# Properties predicted by machine learning for possibly hypothetical materials

ML-r²SCAN+U+rVV10 shifted to the HSE06 gap predicts that (IH4)2V3O8 [P4bm] has an Abbe number of 26.
ML-r²SCAN shifted to the HSE06 gap predicts that Ca2AlNbS6 [P-1] has an Abbe number of 6.
ML-r²SCAN+rVV10 shifted to the HSE06 gap predicts that KBi2Br7 [P-1] has an Abbe number of 12.
ML-r²SCAN shifted to the HSE06 gap gives Ba2Ti3O8 [C2/m] an Abbe number of 26.
ML-r²SCAN+rVV10 shifted to the HSE06 gap predicts that SrBiO2(NO3) [Imm2] has an Abbe number of 23.
ML-r²SCAN+rVV10 shifted to the HSE06 gap predicts that Te12H15P5O3 [P-1] has an Abbe number of 5.9.
ML-r²SCAN+U shifted to the HSE06 gap predicts that Sr3MnO4 [Cmmm] has an Abbe number of 33.
ML-r²SCAN+rVV10 shifted to the HSE06 gap predicts that RbNdSe2 [R-3m] has an Abbe number of 10.
ML-r²SCAN shifted to the HSE06 gap predicts that RbNaBi2O4 [C2] has an Abbe number of 16.
ML-r²SCAN shifted to the HSE06 gap gives sodalite-type Li4Al3Si3O12Cl an Abbe number of 71.
ML-r²SCAN shifted to the HSE06 gap predicts that Ca2AlVO6 [P21/c] has an Abbe number of 9.
ML-r²SCAN shifted to the HSE06 gap gives La7Y5Ta4O28 [Pm] an Abbe number of 38.
ML-r²SCAN shifted to the HSE06 gap predicts that NH4ScAs2O7 [P21/c] has an Abbe number of 52.
ML-r²SCAN+rVV10 shifted to the HSE06 gap predicts that Cs3AgS2 [R-3c] has an Abbe number of 15.
ML-r²SCAN+rVV10 shifted to the HSE06 gap predicts that TlHgI3 [Cmcm] has an Abbe number of 8.
ML-r²SCAN+rVV10 shifted to the HSE06 gap predicts that FrY4O6Br [P6/mmm] has an Abbe number of 42.
ML-r²SCAN shifted to the HSE06 gap gives NaMoAuO5 [C2/c] an Abbe number of 15.
ML-r²SCAN+rVV10 shifted to the HSE06 gap predicts that C5H5NClBr [R3] has an Abbe number of 22.
ML-r²SCAN shifted to the HSE06 gap predicts that TlCdAlF6 [Imma] has an Abbe number of 49.
ML-r²SCAN shifted to the HSE06 gap predicts that CaGe3B6O5 [Pbam] has an Abbe number of 9.
ML-r²SCAN+rVV10 shifted to the HSE06 gap gives C6H9N2O5P [Cc] an Abbe number of 27.
ML-r²SCAN shifted to the HSE06 gap gives MgAlH5 [C2221] an Abbe number of 25.
ML-r²SCAN+U shifted to the HSE06 gap predicts that CrF2 [Pnma] has an Abbe number of 41.
ML-r²SCAN shifted to the HSE06 gap predicts that Na3LiAgI4Cl [I4/mmm] has an Abbe number of 23.